Properties predicted by machine learning for possibly hypothetical materials (not first-principles results).

With ML-r2SCAN with HSE06 band edges, we obtain for Ti on La's site in SrLa2Al2O7 (space group I4/mmm) (in the growth that favours it most) (remark: further charges may be stable) a midgap formation energy of 1.13 eV.

With ML-r²SCAN, we obtain for BiSbO3 (space group C2/c, monoclinic) a conduction-band effective mass of 0.68 m₀.

Calculations on β-Al1.25In0.5Ga0.25O3/β-AlIn0.25Ga0.75O3 on β-Ga2O3(001) with an ML model of a dielectric-dependent hybrid + SOC (remark: this method failed a lab check) yield a barrier height for electrons going from β-Al1.25In0.5Ga0.25O3 to β-AlIn0.25Ga0.75O3 of 0.10 eV.

With ML-r²SCAN, we obtain for Y2MgCu2 (space group P4/mbm, tetragonal) an intraband plasma frequency of 3.90 eV.

With an ML model of a dielectric-dependent hybrid + SOC, we obtain for the junction between β-In0.25Al0.75GaO3 and β-AlGaO3 on a (001) β-Al0.5In0.5GaO3 substrate (remark: this method failed a lab check) a barrier height for electrons going from β-Al0.75In0.25GaO3 to β-AlGaO3 of 0.37 eV.

Calculations on a-S-Te-Si-Sn (29 at.% Te, 17 at.% Si and 12 at.% Sn, balance S) with ML-r2SCAN+rVV10 (remark: a learned potential made the glass) yield a dens. of 3.78 g cm⁻³.

Calculations on amorphous Si53Sr47 oxynitride with 28% N with ML-HSE (remark: a learned potential made the glass) yield an estimated E_gap (incl. tail states) of 3.90 eV.

With ML-r2SCAN+rVV10, we obtain for KF3 (space group Pnma, orthorhombic) (remark: without LO-TO splitting) a highest-frequency Γ mode without LO–TO splitting of 584 cm-1.

With ML-HSE, we obtain for Li2PdBr4 (space group C2/m, monoclinic) an electronic part of the relative permittivity (εel) of 3.96.

Calculations on one lead and one germanium atom with their lattice sites swapped in Ge3Te4Pb3Se2 (space group P4/mmm, tetragonal) (charge: 0) with ML-r2SCAN+rVV10 yield an E_f (close antisite pair) of -0.10 eV.

With ML-HSE06 + SOC, we obtain for the junction between In0.875Al0.125Sb and CdSe on a (110) GaSb substrate (remark: this method failed a lab check) a barrier height for electrons going from Al0.125In0.875Sb to CdSe of -0.65 eV.

With ML-r2SCAN+rVV10, we obtain for a dilute Se solute in P (space group Cmce) a solution energy referenced to the solute's elemental chemical potential of 0.46 eV.

Calculations on Sb2Te3 monolayer/HfTe2 with ML-r2SCAN+rVV10 yield a work of adhesion W_adh for rigid separation of 0.25 J/m².

Calculations on Au3Cu on 3C-SiC(110) with ML-r²SCAN yield a γ_int of 1.91 J/m².

Calculations on Cu11O5 (space group P-1, triclinic) with ML-r²SCAN yield an estimated Eg of 0.00 eV.

Calculations on Mn23Al7SiN7 (space group Imm2, orthorhombic) with ML-r²SCAN yield an estimated Eg of 0.00 eV.